Compound & Symmetry & Case & Theory & Remark & Transition level above valence band (+1/0) [eV] \\
\hline
GeC & R3m & interstitial K & ML-r²SCAN with HSE06 band edges & further charges may be stable & 2.27 \\
Li6Tl3Ga3Te2Se13 & P21212 & interstitial Li & ML-r²SCAN with HSE06 band edges & further charges may be stable & 1.62 \\
GaSb & P6$_{3}$mc, hexagonal & Ga$_{i}$ defect & ML-DD-RSH-CAM & further charges may be stable & 0.83 \\
Al$_{11}$Se$_{15}$N & P1, triclinic & V$_{Se}$ defect & ML-DD-RSH-CAM & further charges may be stable & 1.71 \\
TlAlGeS$_{3}$ & P2$_{1}$/m, monoclinic & Si$_{Al}$ defect & ML-r²SCAN with HSE06 band edges & further charges may be stable & 0.93 \\
Ag$_{3}$VS$_{4}$ & P$\bar{4}$3m, cubic & Ag$_{i}$ defect & ML-HSE06 hybrid DFT & further charges may be stable & 1.00 \\
AgCd$_{2}$AlO$_{4}$ & I$\bar{4}$2m, tetragonal & Ho$_{Cd}$ defect & ML-r²SCAN with HSE06 band edges & further charges may be stable; 4f levels left out & 1.33 \\
Fe$_{2}$O$_{3}$ & Fdd2, orthorhombic & H$_{i}$ defect & ML-r²SCAN with HSE06 band edges & further charges may be stable & 2.84 \\